Estimates for ideal, clean interfaces

We ran ML-estimated r2SCAN+rVV10 on tetragonal CuAl$_2$(101) deposited on hexagonal WN(10$\bar{1}$0) and found that its interface separation energy is 1.8 J/m^2.
We ran ML-estimated r2SCAN+rVV10 on Fm-3m PtSn2(111) on F-43m ZnSe(111)A (remark: this method failed a lab check: work of separation) and found that its interface separation energy is 0.9 J/m^2.
We ran ML-estimated r2SCAN+rVV10 on B2 ErMg(111) deposited on tetragonal SrGa$_4$(112) and found that its interface separation energy is 2.2 J/m^2.
When Im-3m W(100) on Fm-3m ThSe(100) is calculated with ML-estimated r2SCAN+rVV10, the interface separation energy is 2.5 J/m^2.
When AgMg(110) on top of Pt-ended PtCoO$_2$(0001) (delafossite structure) is calculated with ML-estimated r2SCAN+rVV10 (remark: this method has passed no lab check, and failed one on pairs that react), the work of interfacial separation per unit area is 4.3 J/m^2.
When P63/mcm Sc5Si3(10-10) on Fm-3m BaO(100) is calculated with ML-estimated r2SCAN+rVV10 (remark: this method failed a lab check: work of separation), the interface separation energy is 1.5 J/m^2.
We ran ML-estimated r2SCAN+rVV10 on tetragonal V$_8$N(100) deposited on zinc-blende ZnTe(100) (remark: this method failed a lab check: work of separation) and found that its interface separation energy is 2.3 J/m^2.
When orthorhombic CrB(021) deposited on hexagonal V$_2$AlC(0001) is calculated with ML-estimated r2SCAN+rVV10, the interface separation energy is 6.9 J/m^2.
When Pm-3m TiRu(100) on C2/m Sr2Ru3O10(10-1) is calculated with ML-estimated r2SCAN+rVV10, the interface separation energy is 6.8 J/m^2.
When Cmcm BaPd(010) on Pm-3m VIr3(110) is calculated with ML-estimated r2SCAN+rVV10, the interface separation energy is 2.2 J/m^2.
We ran ML-estimated r2SCAN+rVV10 on cubic RuAl(100) deposited on cubic Ti$_2$C(111) and found that its interface separation energy is 6 J/m^2.
We ran ML-estimated r2SCAN+rVV10 on cubic ScAl$_3$(110) deposited on rhombohedral RbTmS$_2$(0001) (remark: this method failed a lab check: work of separation) and found that its interface separation energy is 0.3 J/m^2.
When fcc Cu(110) deposited on rock-salt LaBi(100) is calculated with ML-estimated r2SCAN+rVV10, the interface separation energy is 1.6 J/m^2.
We ran ML-estimated r2SCAN+rVV10 on hexagonal BaAg$_5$(10$\bar{1}$0) deposited on fcc Co(111) and found that its interface separation energy is 2.2 J/m^2.
When I-42d ZnGeAs2(100) on P4/nmm LaSF(001) is calculated with ML-estimated r2SCAN+rVV10, the interface separation energy is 0.9 J/m^2.
When perovskite SrBiO$_3$(010) deposited on rhombohedral RbLuSe$_2$(10$\bar{1}$4) is calculated with ML-estimated r2SCAN+rVV10, the interface separation energy is 0.9 J/m^2.
When P6/mmm YbSi2(10-11) on P4/mmm SrNb4O6(001) is calculated with ML-estimated r2SCAN+rVV10, the interface separation energy is 1 J/m^2.
When C49 ZrSi$_2$(001) deposited on trigonal SrMg$_2$N$_2$(10$\bar{1}$1) is calculated with ML-estimated r2SCAN+rVV10 (remark: this method failed a lab check: work of separation), the interface separation energy is 1.7 J/m^2.
When tetragonal YSi$_2$(101) deposited on orthorhombic CaAg(010) is calculated with ML-estimated r2SCAN+rVV10, the interface separation energy is 1.5 J/m^2.
When Sr(111) on top of NaCl(110) (rock salt structure) is calculated with ML-estimated r2SCAN+rVV10 (remark: this method failed a lab check: a work of adhesion's change between two substrates), the work of interfacial separation per unit area is 0.4 J/m^2.
When I4/mmm NbPd3(001) on Fm-3m CdF2(110) is calculated with ML-estimated r2SCAN+rVV10 (remark: this method failed a lab check: work of separation), the interface separation energy is 2.2 J/m^2.
When hexagonal Tc(0001) deposited on orthorhombic Y$_4$C$_5$(100) is calculated with ML-estimated r2SCAN+rVV10, the interface separation energy is 2.2 J/m^2.
When rutile RuO$_2$(101) deposited on bcc Ta(110) is calculated with ML-estimated r2SCAN+rVV10, the interface separation energy is 5.4 J/m^2.
We ran ML-estimated r2SCAN+rVV10 on Pnma HfSi(210) on Fd-3m C(100) (remark: this method failed a lab check: work of separation) and found that its interface separation energy is 3 J/m^2.